Surrogate-model predictions

crystal & theory & remark & W$_{sep}$ [J m⁻²] \\
\hline
P6$_{4}$22 TaSi$_{2}$(10$\bar{1}$0)/Cmmm Ta$_{5}$B$_{6}$(010) interface & estimated r2SCAN+rVV10 & - & 4.02 \\
Fm$\bar{3}$m NiSi$_{2}$(110)/I$\bar{4}$2d AgInSe$_{2}$(101) interface & estimated r2SCAN+rVV10 & this method failed a lab check: work of separation & 0.92 \\
I4/mcm CuAl$_{2}$(101)/F$\bar{4}$3m YPtSb(110) interface & estimated r2SCAN+rVV10 & this method failed a lab check: work of separation & 2.04 \\
Pm$\bar{3}$m VIr$_{3}$(111)/Pm$\bar{3}$m NbIr$_{3}$(100) interface & estimated r2SCAN+rVV10 & - & 5.75 \\
Fm$\bar{3}$m NdTe(100)/Pm$\bar{3}$m NdCd(100) interface & estimated r2SCAN+rVV10 & - & 1.52 \\
Al(111) deposited on ZrO$_{2}$(101) (tetragonal zirconia type) & estimated r2SCAN+rVV10 & this method failed a lab check: a work of adhesion's change between two substrates & 1.02 \\
Sr(001) deposited on Sr-terminated cubic perovskite-structured SrMoO$_{3}$(001) & estimated r2SCAN+rVV10 & this method has passed no lab check, and failed one on pairs that react & 0.68 \\
P2$_{1}$/m Nb$_{2}$Se$_{3}$(10$\bar{1}$)/P4/mmm MnAl(001) interface & estimated r2SCAN+rVV10 & - & 1.62 \\
Sn(100) deposited on Ti-terminated 312 MAX-structured Ti$_{3}$AlC$_{2}$(0001) & estimated r2SCAN+rVV10 & this method has passed no lab check, and failed one on pairs that react & 3.28 \\
F$\bar{4}$3m GaAs(100)/F$\bar{4}$3m VFeSb(110) interface & estimated r2SCAN+rVV10 & - & 2.33 \\
Fm$\bar{3}$m LaH$_{2}$(111)/P6$_{3}$/mmc Ti(10$\bar{1}$1) interface & estimated r2SCAN+rVV10 & - & 2.16 \\
P4$_{2}$/mnm RuO$_{2}$(110)/Pm$\bar{3}$m NdZn(110) interface & estimated r2SCAN+rVV10 & - & 3.88 \\
P6/mmm LaGa$_{2}$(10$\bar{1}$1)/Pm$\bar{3}$m ScAl$_{3}$(110) interface & estimated r2SCAN+rVV10 & - & 2.09 \\
P$\bar{3}$1c Ti$_{3}$O(0001)/Pm$\bar{3}$m Ni$_{3}$Ge(111) interface & estimated r2SCAN+rVV10 & - & 4.98 \\
Fm$\bar{3}$m InTe(100)/Fd$\bar{3}$m PrPt$_{2}$(100) interface & estimated r2SCAN+rVV10 & - & 1.83 \\
CuZn(110) deposited on X1 oxyorthosilicate-structured La$_{2}$SiO$_{5}$($\bar{1}$01) & estimated r2SCAN+rVV10 & this method failed a lab check: a work of adhesion's change between two substrates & 0.92 \\
P6/mmm CoSn(0001)/I4/mmm Gd$_{2}$BiO$_{2}$(103) interface & estimated r2SCAN+rVV10 & - & 1.75 \\
P6$_{3}$/mmc Hf(0001)/Pm$\bar{3}$m ZrRh$_{3}$(100) interface & estimated r2SCAN+rVV10 & - & 6.1 \\
R$\bar{3}$c Al$_{2}$O$_{3}$(0001)/R$\bar{3}$m Sr$_{3}$V$_{2}$O$_{8}$(0001) interface & estimated r2SCAN+rVV10 & - & 1.94 \\
Fm-3m ZrN(100) on C2/m In2Ge2O7(010) & estimated r2SCAN+rVV10 & this method failed a lab check: work of separation & 2.24 \\
P6$_{3}$/mmc Ti$_{3}$Al(0001)/Pm$\bar{3}$m Ti$_{3}$InN(111) interface & estimated r2SCAN+rVV10 & - & 4.71 \\
Ga(010) deposited on cubic perovskite-structured SrVO$_{3}$(110) & estimated r2SCAN+rVV10 & this method has passed no lab check, and failed one on pairs that react & 0.99 \\
I4/mcm Cr$_{5}$B$_{3}$(101)/Fd$\bar{3}$m LaPt$_{2}$(100) interface & estimated r2SCAN+rVV10 & - & 3.75 \\
Cmcm NiB(110)/P4$_{2}$/mnm CoGa$_{3}$(001) interface & estimated r2SCAN+rVV10 & - & 3.01 \\